Estimated by a model fitted to DFT

| compound | theory | remark | work of separation [J/m²] |
|---|---|---|---|
| SiSe2 (100) on a RbAgO (101) substrate | estimated r2SCAN+rVV10 | - | 0.31 |
| HfC (100) on a CuAu (110) substrate | estimated r2SCAN+rVV10 | - | 2.23 |
| ScPt3 (111) on a PrH2 (111) substrate | estimated r2SCAN+rVV10 | - | 2.69 |
| Sc-ended ScB2 (11−21) (aluminium diboride type) with a Zr (0001) overlayer | estimated r2SCAN+rVV10 | this method has passed no lab check, and failed one on pairs that react | 2.77 |
| Ni3Se2 (01-12) on a FeSi (110) substrate | estimated r2SCAN+rVV10 | this method failed a lab check: work of separation | 2.41 |
| P-6m2 MoP(10-11) on Pnma IrSi(101) | estimated r2SCAN+rVV10 | - | 3.53 |
| NbGa3 (101) on a BeSiN2 (010) substrate | estimated r2SCAN+rVV10 | this method failed a lab check: work of separation | 1.94 |
| LaNbO4 (010) on a GdTaO4 (001) substrate | estimated r2SCAN+rVV10 | - | 2.23 |
| ZnTe (110) on a ScN (100) substrate | estimated r2SCAN+rVV10 | - | 0.47 |
| Fe2B (001) on a monoclinic HfO2 (10-1) substrate | estimated r2SCAN+rVV10 | this method failed a lab check: work of separation | 1.68 |
| Ni3C (10-14) on a ZrMo2 (110) substrate | estimated r2SCAN+rVV10 | - | 4.96 |
| HoMg (100) on a MnIr (112) substrate | estimated r2SCAN+rVV10 | - | 3.63 |
| P6/mmm TiB2(10-12) on F-43m InP(110) | estimated r2SCAN+rVV10 | this method failed a lab check: work of separation | 2.19 |
| YSe (100) on a MnO2 (100) substrate | estimated r2SCAN+rVV10 | this method failed a lab check: work of separation | 2.87 |
| SrTl (110) on a Sr4P2O (001) substrate | estimated r2SCAN+rVV10 | this method failed a lab check: work of separation | 0.7 |
| Pd (100) on a SrZnF4 (001) substrate | estimated r2SCAN+rVV10 | this method failed a lab check: work of separation | 0.59 |